Surrogate-model predictions

Si (elemental silicon), lithium in an interstitial position complexed with substitutional boron / ML-HSE / binding energy of the complex for neutral defects (> 0 is attractive) 1.48 eV
bixbyite In2O3 (Ia-3), Si on In's site next to interstitial Li / ML-HSE / binding energy of the complex for Fermi level at the host's own trapped hole's level (> 0 is attractive) 0.1 eV
anatase titanium(IV) oxide, magnesium-on-titanium substitution complexed with a silver-on-titanium substitution / ML-HSE / binding energy of the complex for Ag_Ti^-1 + Mg_Ti^0 ⇌ (Ag_Ti-Mg_Ti)^-1 (> 0 is attractive) 0.75 eV
α-quartz silicon(IV) oxide, phosphorus-on-silicon substitution complexed with a calcium-on-silicon substitution / estimated HSE / binding energy of the complex for EF at the CBM (> 0 is attractive) -0.26 eV
hexagonal boron nitride, titanium-on-boron substitution complexed with a silicon-on-boron substitution / estimated HSE / binding energy of the complex for EF at midgap (> 0 is attractive) 0.37 eV
monoclinic gallium sesquioxide, carbon-on-gallium substitution complexed with a carbon-on-gallium substitution / surrogate HSE / binding energy of the complex for C_Ga^+1 + C_Ga^+1 + 2 e⁻ ⇌ (C_Ga-C_Ga)^0 (> 0 is attractive) 1.76 eV
rutile GeO2 (P42/mnm), C on O's site next to S on O's site / estimated HSE / binding energy of the complex for C_O^+4 + S_O^0 ⇌ (C_O-S_O)^+4 (> 0 is attractive) 1.21 eV
GaAs (gallium monoarsenide), beryllium-on-gallium substitution complexed with arsenic on the gallium site / estimated HSE / binding energy of the complex for As_Ga^+2 + Be_Ga^-1 ⇌ (As_Ga-Be_Ga)^+1 (> 0 is attractive) 0.52 eV